formula  theory  remark  mass density (ρ) [g/cm³]
P2O5-Bi2O3 glass (molar ratio 57:43)  ML-r2SCAN+rVV10  a learned potential made the glass  5.53
non-crystalline Ca62Ta25Cu13  ML-r²SCAN  a learned potential made the glass  3.94
amorphous Si85Ta15 oxide  ML-r2SCAN+rVV10  a learned potential made the glass  3.02
amorphous Hf38B25Al22Zr15 oxide  ML-r2SCAN+rVV10  a learned potential made the glass  6.09
non-crystalline Ni70La28B2  ML-r²SCAN  a learned potential made the glass  7.83
Ge48Sc45Sn7 glass  ML-r2SCAN+rVV10  a learned potential made the glass  4.90
amorphous B38Si35Ge15Hf12 oxide  ML-r2SCAN+rVV10  a learned potential made the glass  3.10
MgO-CaO-TiO2-Li2O glass (molar ratio 59.3:20.1:14.8:5.8)  ML-r2SCAN+rVV10  a learned potential made the glass  3.03
TiO2-doped GeO2 glass (15 mol% TiO2)  ML-r2SCAN+rVV10  a learned potential made the glass  3.59
Ta2O5-WO3-TiO2 glass (molar ratio 43.9:37.4:18.7)  ML-r2SCAN+rVV10  a learned potential made the glass  6.48
non-crystalline Co75Mo10B10Cr5  ML-r²SCAN  a learned potential made the glass  8.73
non-crystalline Fe62P20Ta18  ML-r²SCAN  a learned potential made the glass  9.54
amorphous Co94In6 oxide  ML-r2SCAN+rVV10  a learned potential made the glass  5.80
non-crystalline Zr47Cu34Au13Ta6  ML-r²SCAN  a learned potential made the glass  9.23
amorphous Si53B47 oxynitride with 55% N  ML-r2SCAN+rVV10  a learned potential made the glass  2.37
Al0.5Sc0.26Zr0.14Y0.1O0.74N0.56 glass  ML-r2SCAN+rVV10  a learned potential made the glass  3.92
amorphous Ni49Mg27B19Co5  ML-r²SCAN  a learned potential made the glass  5.79
amorphous Si67Y23Al10 oxynitride with 23% N  ML-r2SCAN+rVV10  a learned potential made the glass  3.31
HfO2-La2O3-Al2O3 glass (molar ratio 68.4:20.4:11.2)  ML-r2SCAN+rVV10  a learned potential made the glass  7.48
S57Se32As11 glass  ML-r2SCAN+rVV10  a learned potential made the glass  2.99
non-crystalline Ca32Ta27W23Al18  ML-r²SCAN  a learned potential made the glass  7.47
Te71As19Se10 glass  ML-r2SCAN+rVV10  a learned potential made the glass  5.46
B2O3-Al2O3-In2O3 glass (33 mol% Al2O3 and 10 mol% In2O3, balance B2O3)  ML-r2SCAN+rVV10  a learned potential made the glass  2.92
amorphous Si54Ca30B8Zr8 oxide  ML-r2SCAN+rVV10  a learned potential made the glass  2.81
ZnO-SnO2-TeO2-Bi2O3 glass (molar ratio 42.6:34:17:6.4)  ML-r2SCAN+rVV10  a learned potential made the glass  6.37
Lu2O3-Y2O3 glass (41 mol% Y2O3, balance Lu2O3)  ML-r2SCAN+rVV10  a learned potential made the glass  7.55
non-crystalline Pt74P16La10  ML-r²SCAN  a learned potential made the glass  13.85
amorphous Te82C15Nb3 oxide  ML-r2SCAN+rVV10  a learned potential made the glass  5.33
SiO2-GeO2 glass (26 mol% GeO2, balance SiO2)  ML-r2SCAN+rVV10  a learned potential made the glass  2.60
HfO2-ZnO-GeO2 glass (molar ratio 62:31:7)  ML-r2SCAN+rVV10  a learned potential made the glass  8.24
In2O3-SiO2-GeO2 glass (molar ratio 44.9:39.1:15.9)  ML-r2SCAN+rVV10  a learned potential made the glass  5.39
Sb54Hf33N13 glass  ML-r2SCAN+rVV10  a learned potential made the glass  8.93